Estimates, from a fitted model

Columns: ML-estimated index n; ML-estimated volume per atom [Å³]
LiBrO₃ = 1.71, 13.27
BaI2(H2O)2 (P21/c) = 1.81, 18.81
KSZrN = 2.51, 18.80
Sb4I2O5 = 2.41, 22.1
K₂AgReF₆ = 1.52, 16.70
ZrH₈N₂F₆ = 1.47, 8.63
Li₃NdScIn₃O₉ = 1.98, 11.85
Rh₀.₂₀₁Cr₀.₄₆₉S₂ = 3.40, 18.54